Estimated by a model fitted to DFT

estimated HSE06 gives Be substituting for Si and Cl substituting for C on neighbouring sites in 3C-SiC a binding energy of the complex formed via Be_Si(-2) + Cl_C(+1) → Be_Si–Cl_C(-1) of 3.13 eV.